ML estimates for known or invented materials (not first-principles results):

ML-r2SCAN run on monoclinic ordered Ba0.5Ca1.5As3PO12 (space group Cc) finished: Tr(κL)/3 of the isotopically pure material at room temperature (BTE, r2SCAN functional) = 0.99 W/mK
ML-r2SCAN run on tetragonal RuMn2Hf6O6 (space group P-4m2) finished: G = 112 GPa
ML-DD-RSH-CAM run on monoclinic WO8P2 (space group C2/m), point defect H_{i} (remark: further charges may be stable) finished: (0/+) defect level above the top of the valence band = 3.53 eV
ML-r2SCAN+rVV10 run on a-Si–B–O–N (33.5 at.% Si, 4.1 at.% B, 40.5 at.% O and 21.8 at.% N) (remark: a learned potential made the glass) finished: elastic modulus = 115 GPa
ML-r2SCAN run on orthorhombic disilicon dinitride oxide (space group Cmc21), point defect As_{Si} (remark: further charges may be stable) finished: (0/+) defect level above the top of the valence band = 3.54 eV
ML-PBEsol run on orthorhombic MoTi (space group Imma) finished: electron-phonon resistivity at 300 K = 25.5 μΩ-cm
ML-r2SCAN+U run on tetragonal BiMoGaO6 (space group P42nm) finished: mh* = 1.39 m_0
ML-r2SCAN+rVV10 with HSE06 band edges run on Ni(001)/Si2N2O(110) stack finished: n-SBH = 4.16 eV
ML-HSE06 on a learned potential's paths run on strontium bromapatite (Sr5P3O12Br), Sr_{i} migration, ion charge: 2, path: the easiest finished: activation barrier for hopping = 1.33 eV
ML-r2SCAN run on crystalline Ti3Ta on amorphous Al2O3 (remark: a learned potential made the glass; this method failed a lab check) finished: Φm,eff = 3.75 eV
ML-r2SCAN run on orthorhombic Ni4In2ZnAl2B (space group Immm) finished: plasma frequency = 4.68 eV
ML-r2SCAN+rVV10 run on triclinic ordered In0.5Ga0.5Cu2BS4 (0 1 0) (space group P1) finished: specific surface energy = 0.58 J/m²
ML-HSE06 run on Sr8Sc4TaNb3O24 (space group Pm-3m) finished: estimated Eg = 4.18 eV
ML-r2SCAN+rVV10 run on Fm-3m HfC(100) on I-42d CuInTe2(110), fit 2 (remark: this method failed a lab check) finished: work of separation W_sep = 0.81 J/m²
ML-r2SCAN+U run on Sc2Ni2O5 (space group Pmc21) finished: formation energy = -2.65 eV/atom
ML-HSE06 run on triclinic C10H13AgO2S2 (space group P1) finished: estimated Eg = 3.89 eV